# Approximate values from a learned model (not calculations)

P63/mcm Nb5N6(10-12) on Pnma GeSe(100)
functional: ML-r2SCAN+rVV10 with HSE06 band edges
remark: this method failed a lab check
electron barrier: 0.3 eV

bcc Ta(110)/orthorhombic ScAlN<sub>2</sub>(100) [wurtzite (11-20)]
functional: ML-r2SCAN+rVV10 with HSE06 band edges
remark: this method failed a lab check
electron barrier: 1.5 eV

B2 TbMg(110)/tetragonal Si<sub>3</sub>Ge(112) [diamond structure (110)]
functional: ML-r2SCAN+rVV10 with HSE06 band edges
remark: this method failed a lab check; 4f levels left out
electron barrier: 0.3 eV

hexagonal PdTe(10-10)/monoclinic Ga<sub>2</sub>O<sub>3</sub>(100), coincidence cell 2
functional: ML-r2SCAN+rVV10 with HSE06 band edges
remark: this method failed a lab check
electron barrier: 1.3 eV

cubic TbHg(111)/cubic SrSe(100)
functional: ML-r2SCAN+rVV10 with HSE06 band edges
remark: this method failed a lab check; 4f levels left out
electron barrier: 0.3 eV

cubic TiIr<sub>3</sub>(110)/cubic antiperovskite Ca<sub>3</sub>PN(110)
functional: ML-r2SCAN+rVV10 with HSE06 band edges
remark: this method failed a lab check
electron barrier: 0.9 eV

tetragonal Zr<sub>2</sub>Ni(110)/β-PbF<sub>2</sub>(110)
functional: ML-r2SCAN+rVV10 with HSE06 band edges
remark: this method failed a lab check
electron barrier: 1.7 eV

orthorhombic NiSi(011)/orthorhombic Y<sub>3</sub>GaO<sub>6</sub>(110), coincidence cell 2
functional: ML-r2SCAN+rVV10 with HSE06 band edges
remark: this method failed a lab check
electron barrier: 1.5 eV